Output of a DFT surrogate for possibly hypothetical materials

Compound  Symmetry  Theory  Bulk modulus [GPa]
Al$_9$CrO$_{18}$B$_2$  P1  ML-r2SCAN+U  177
Sn$_2$Ni$_2$Fe$_3$MnO$_{12}$  R$\bar{3}$  ML-r2SCAN+U  197